Values estimated by a neural network for materials that may not exist

At the ML-r2SCAN+U level, triclinic VTaFeO6 [P-1] shows a shear modulus G of 77 GPa.
According to ML-DFT (r2SCAN), orthorhombic PbNi3Te2S2 [Cmm2] has a shear modulus G of 17.6 GPa.
At the ML-r2SCAN+U level, monoclinic ScMnP2O8 [P21/m] shows a shear modulus G of 44.7 GPa.
At the ML-r2SCAN+rVV10 level, monoclinic CrNiSe4 [P2/m] shows a shear modulus G of 20.5 GPa.
At the ML-DFT (r2SCAN) level, Y3Rh7Ga2 [R-3m] shows a shear modulus G of 60 GPa.
At the ML-DFT (r2SCAN) level, orthorhombic Sn3ZnSr3 [Imm2] shows a shear modulus G of 25.5 GPa.
According to ML-DFT (r2SCAN), triclinic RuMgSm2La2O10 [P1] has a shear modulus G of 61 GPa.
At the ML-DFT-PBEsol level, rhombohedral La3Si2 [R-3] shows a shear modulus G of 23.0 GPa.
At the ML-DFT (r2SCAN) level, tetragonal Ca3NbGe9Ru2Rh12 [P4/mmm] shows a shear modulus G of 74 GPa.
According to ML-DFT (r2SCAN), monoclinic TaSc2MgN4 [P2/m] has a shear modulus G of 179 GPa.
According to ML-DFT (r2SCAN), NbOPt [P4/nmm] has a shear modulus G of 82 GPa.
According to ML-DFT (r2SCAN), orthorhombic Be3Fr2S4 [Ibam] has a shear modulus G of 22.7 GPa.
At the ML-DFT (r2SCAN) level, orthorhombic AlPd5Sc2 [Pbam] shows a shear modulus G of 49 GPa.
At the ML-r2SCAN+D4 level, monoclinic GaSCl [C2/m] shows a shear modulus G of 11.3 GPa.
According to ML-DFT (r2SCAN), LiCu2Sn [Fm-3m] has a shear modulus G of 40.2 GPa.
At the ML-DFT (r2SCAN) level, orthorhombic ZnMg2As2 [Ibam] shows a shear modulus G of 28.3 GPa.